Predictions of a model fitted to DFT for known or invented materials (not simulated directly)

When rhombohedral Zr$_{10}$AlZnPd$_{12}$ (R3m, no. 160) is calculated with ML-DFT (r2SCAN), the absorption cross section per unit volume of a small sphere in water from 700 to 1350 nm is 5.68 μm²/μm³.

We ran ML-r2SCAN+rVV10 on Ra9NaCo2Cu2O (C2/m) and found that its absorption cross section per unit volume of a small sphere in water from 700 to 1350 nm is 9.1 μm²/μm³.